Estimates for ideal, clean interfaces

[surrogate r2SCAN+rVV10] Bi2In4S9(100) grown on ZnSe(100): work of separation = 0.37 J/m²
[surrogate r2SCAN+rVV10] Os(10-11) grown on Mg2Sn(111) (remark: this method failed a lab check: work of separation): work of separation = 2.49 J/m²
[surrogate r2SCAN+rVV10] NbSe2(0001) grown on VB2(10-12): work of separation = 1.81 J/m²
[surrogate r2SCAN+rVV10] Cu3Au(111)/ZnO(10−10) interface (remark: this method failed a lab check: a work of adhesion's change between two substrates): work of separation = 1.54 J/m²
[surrogate r2SCAN+rVV10] SmSI(0001) grown on RbTmS2(10-14): work of separation = 0.26 J/m²
[surrogate r2SCAN+rVV10] Ag(100) grown on RbI(100) (remark: this method failed a lab check: work of separation): work of separation = 0.4 J/m²
[surrogate r2SCAN+rVV10] hexagonal Co(0001) grown on TiSi(210): work of separation = 3.88 J/m²
[surrogate r2SCAN+rVV10] ThNi2(0001) grown on MnPd(110): work of separation = 3.85 J/m²
[surrogate r2SCAN+rVV10] Ta2N(10-10) grown on TeO2(100) (remark: this method failed a lab check: work of separation): work of separation = 3.75 J/m²
[surrogate r2SCAN+rVV10] Immm Ti3B4(001) on C2/c LuNbO4(110) (remark: this method failed a lab check: work of separation): work of separation = 1.41 J/m²
[surrogate r2SCAN+rVV10] LiCl(100) grown on Tm2O2S(01-11): work of separation = 0.66 J/m²
[surrogate r2SCAN+rVV10] Co2AlSi2(11-20) grown on AgGaTe2(101) (remark: this method failed a lab check: work of separation): work of separation = 1.27 J/m²
[surrogate r2SCAN+rVV10] Pm-3m FeRh(100) on I41/amd Mo2N(001): work of separation = 4.63 J/m²
[surrogate r2SCAN+rVV10] DyH2(111) grown on Cs2GeF6(111) (remark: this method failed a lab check: work of separation): work of separation = 0.3 J/m²
[surrogate r2SCAN+rVV10] Bi4Se3(0001) grown on Gd2BiO2(101): work of separation = 0.56 J/m²
[surrogate r2SCAN+rVV10] Fd-3m MgAl2O4(100) on P4/nmm AgLaOS(102): work of separation = 1.74 J/m²
[surrogate r2SCAN+rVV10] Ir(110) grown on Rb2Se(110) (remark: this method failed a lab check: work of separation): work of separation = 1.39 J/m²
[surrogate r2SCAN+rVV10] Mo(110)/ZnGa2O4(001) interface (remark: this method failed a lab check: a work of adhesion's change between two substrates): work of separation = 1.8 J/m²
[surrogate r2SCAN+rVV10] Mo2GaC(0001) grown on Zr5Ge3(0001): work of separation = 4.42 J/m²
[surrogate r2SCAN+rVV10] P63/mmc Cd(10-11) on P-4m2 Ga2AsP(100) [zincblende (110)] (remark: this method failed a lab check: work of separation): work of separation = 0.95 J/m²
[surrogate r2SCAN+rVV10] P-6m2 MoP(0001) on Fm-3m Ni(111): work of separation = 4.99 J/m²
[surrogate r2SCAN+rVV10] K(100) grown on BaSnF6(01-12) (remark: this method failed a lab check: work of separation): work of separation = 0.84 J/m²
[surrogate r2SCAN+rVV10] PdCoO2(0001) grown on Ho(10-10): work of separation = 5.95 J/m²
[surrogate r2SCAN+rVV10] Cmcm MgTi2O5(110) on Pbca HfO2(010): work of separation = 1.99 J/m²
[surrogate r2SCAN+rVV10] AuZn(100) grown on GaP(110) (remark: this method failed a lab check: work of separation): work of separation = 1.54 J/m²
[surrogate r2SCAN+rVV10] Cmc21 BaMgF4(010) on P42/mnm GeO2(110): work of separation = 0.49 J/m²
[surrogate r2SCAN+rVV10] Ag(111) grown on Al(110): work of separation = 1.84 J/m²
[surrogate r2SCAN+rVV10] SrCuAs(10-10) grown on MgGeAs2(001): work of separation = 1.35 J/m²
[surrogate r2SCAN+rVV10] Sr3P2O8(0001) grown on AgInTe2(001): work of separation = 0.31 J/m²
[surrogate r2SCAN+rVV10] CoAl(100) grown on Bi2GeO5(110) (remark: this method failed a lab check: work of separation): work of separation = 2.84 J/m²
[surrogate r2SCAN+rVV10] Cu(001)/tungsten carbide-structured TaN(10−10) interface (remark: this method has passed no lab check, and failed one on pairs that react): work of separation = 2.13 J/m²
[surrogate r2SCAN+rVV10] RuO2(110) grown on Ni3Si(110): work of separation = 2.71 J/m²